According to ML-r2SCAN+rVV10, RbCsCdCl4 (P-1) has a mean electron mass of 0.52 m_e.
At the ML-r2SCAN meta-GGA level, PtAgRhCo (P4mm, no. 99) shows a shear modulus of 74 GPa.